Calculated results with some random noise added

compound, symmetry, case, method, remark, result
zinc blende GaAs, F-43m, vacancy-tin pair (V_{Ga}–Sn_{Ga}), approximate HSE06, Sn_Ga–v_Ga can rearrange into a lower defect; v_Ga can rearrange into a lower defect, binding energy (energy cost of separating the pair) for neutral pair from neutral constituents 2.09 eV
2H-WSe2, -, selenium-site nitrogen, approximate HSE06, at or just beyond a band edge in HSE06, (0/+) charge transition level above the VBM 0.05 eV
low quartz (SiO2), -, sodium-hafnium pair (Na_{i}–Hf_{Si}), approximate HSE06, the host may rearrange around Hf_Si–Na_i(-1), (−/+) charge transition level above the VBM 6.61 eV
alpha-Al2O3, R-3c, Zr on Al's site, approximate HSE06, -, (0/+) charge transition level above the VBM 6.04 eV
wurtzite GaN, P63mc, C on N's site next to C on N's site, approximate HSE06, -, binding energy (energy cost of separating the pair) for neutral pair from neutral constituents 0.97 eV
β-Ga2O3, C2/m, Cl on O's site next to Mg on Ga's site, approximate HSE06, -, (0/+) charge transition level below the CBM 3.78 eV
orthorhombic Si2N2O, -, "migration of the copper interstitial, 1+ charge state", approximate HSE06, -, migration energy (E_m) parallel to [0 0 1] 0.06 eV
ordered Hf0.5Zr0.5O2, Pc, "zirconium vacancy, an ordered alloy", approximate HSE06, the host may rearrange around v_Zr(-1); v_Zr can rearrange into a lower defect, (2−/−) charge transition level above the VBM 1.59 eV
bixbyite Y2O3, -, "migration of the silver interstitial, 1+ charge state", approximate HSE06, -, three-dimensional migration energy 0.93 eV
diamond (C), -, silicon-aluminum pair (Si_{C}–Al_{C}), approximate HSE06, -, binding energy (energy cost of separating the pair) for Al_{C}^{-} + Si_{C}^{0} → (Al_{C}–Si_{C})^{-} -3.81 eV
diamond cubic Si, Fd-3m, oxygen-indium pair (O_{i}–In_{Si}), approximate HSE06, -, (−/0) charge transition level below the CBM 0.91 eV
cuprite (Cu2O), -, vacancy-vacancy pair (V_{Cu}–V_{Cu}), approximate HSE06, the host may rearrange around v_Cu(0), binding energy (energy cost of separating the pair) for V_{Cu}^{0} + V_{Cu}^{0} → (V_{Cu}–V_{Cu})^{0} 0.43 eV